Machine-learning estimates for real and hypothetical materials:

CaZnMo(BiO4)2 in P-1 was studied in ML-r2SCAN+U, where its E(next same-spin CB) − E(lowest CB) equals 0.1 eV.